These calculated values have been blurred a little, so none is exact.

With approximate HSE06+SOC, the electron barrier from the first layer into the second for the In₀.₇₅Al₀.₀₆₂₅Ga₀.₁₈₇₅P/GaAs interface grown on GaAs(001) is about 0.05 eV.
Evaluating the segregation energy from the bulk for Sn for Si in plane 2 (site 3, with 1 Ti and 4 Si as neighbours) at a contact of amorphous Ti0.62Si0.38 on Si, sample 1 with approximate r²SCAN (VASP, relaxed) gives about 0.05 eV.
Density functional theory with approximate r²SCAN with HSE06 band edges puts the electron barrier for Eu/CdTe (001) (remark: this method failed a lab check: a barrier's change between two contacts on one III–V crystal; this method failed a lab check: a barrier's change between two nitrides or other such compounds on Si or Ge) at 0.06 eV.
[approximate r²SCAN+rVV10 with HSE06 band edges] The conduction offset (film less substrate) for YF₃ (010) on SiB₃ (010) is about 1.78 eV.
For the a-Al₂O₃–crystalline Au₃Ti interface (remark: a learned potential made the glass), the unrelaxed work of separation at the approximate r2SCAN level of theory is 1.68 J/m².
In the case of a nearest-neighbor Si_Al–Zn_Al pair in α-aluminum oxide (R-3c), the transition level above valence band (0/-2) from approximate PBE0 is about 7.7 eV.
The short answer is that the approximate HSE06+SOC electron barrier from the first layer into the second for the Al₀.₅In₀.₅Sb/InSb₀.₄₃₇₅As₀.₅₆₂₅ interface grown on In₀.₅Al₀.₅Sb(110) (remark: a layer has next to no gap) is about -1.09 eV.
With exchange and correlation described by approximate r²SCAN+rVV10, the work of separation for Pm-3m TmMg(111) on P-3m1 Sc2C(0001) is 1.9 J/m².
As for tantalum containing dissolved gold at 650 kelvin, the segregation energy at the deepest site with approximate r2SCAN comes out at about -0.16 eV.
For migration of the Te_Si–Vac_Si pair in 4H-silicon carbide (P6₃mc, -2 charge state), the top of the highest hop in which the guest moves at the approximate HSE06 level of theory is 2.0 eV.
The approximate r²SCAN+rVV10 with HSE06 band edges result for the hole barrier from the lower sheet into the upper of a BN/PtO₂ heterobilayer (remark: this method failed a lab check: barrier for holes) is -1.43 eV.
Property: binding energy (positive if they attract) (Si_N(-1) + v_N(-2) → Si_N–v_N(-3)); system: Si on N's site next to a vacancy of N in beta-Si3N4 (P63/m); approximate PBE0 value: about 1.2 eV.
In this work, the binding energy (positive if they attract) (between neutral defects) for Lu on Hf's site next to interstitial Li in monoclinic HfO2 (P21/c) at the approximate HSE06 level is about 5.05 eV.
